Machine-learning estimates, not calculations

When the Co(111) [Fm-3m]/ZnS(110) [F-43m] interface is calculated with surrogate r2SCAN+rVV10 (remark: this method failed a lab check: work of separation), the W_sep is 1.56 J m-2.
We ran surrogate r2SCAN+rVV10 on the C(0001) [P6_3/mmc]/HoHg(100) [Pm-3m] interface and found that its W_sep is 1.4 J m-2.
We ran surrogate r2SCAN+rVV10 on the Cu(111) [Fm-3m]/Nb5Ge3(101) [I4/mcm] interface and found that its W_sep is 3.05 J m-2.
When Im-3m Ta(110) on Pnma SrCaSi(001) is calculated with surrogate r2SCAN+rVV10 (remark: this method failed a lab check: work of separation), the W_sep is 2.02 J m-2.
We ran surrogate r2SCAN+rVV10 on the Y4C5(010) [Pbam]/Sc2C(0001) [P-3m1] interface and found that its W_sep is 3.02 J m-2.
When the PtSi(011) [Pnma]/FePt(101) [P4/mmm] interface is calculated with surrogate r2SCAN+rVV10, the W_sep is 2.92 J m-2.
We ran surrogate r2SCAN+rVV10 on Fm-3m Cu(110) on P-4m2 InGaSb2(001) [zincblende (100)] (remark: this method failed a lab check: work of separation) and found that its W_sep is 1.69 J m-2.
When the Pd2Si(11-21) [P-62m]/MoO2(10-1) [P2_1/c] interface is calculated with surrogate r2SCAN+rVV10, the W_sep is 1.6 J m-2.
We ran surrogate r2SCAN+rVV10 on F-43m ZnSe(110) on Immm Sr2PdO3(001) and found that its W_sep is 0.53 J m-2.
We ran surrogate r2SCAN+rVV10 on the Al(100) [Fm-3m]/MgF2(101) [P4_2/mnm] interface (remark: this method failed a lab check: work of separation) and found that its W_sep is 0.35 J m-2.
We ran surrogate r2SCAN+rVV10 on the YB2(10-11) [P6/mmm]/PtAl(100) [P2_13] interface and found that its W_sep is 3.07 J m-2.
We ran surrogate r2SCAN+rVV10 on the SrZnO2(001) [Pnma]/SnO2(101) [P4_2/mnm] interface and found that its W_sep is 2.28 J m-2.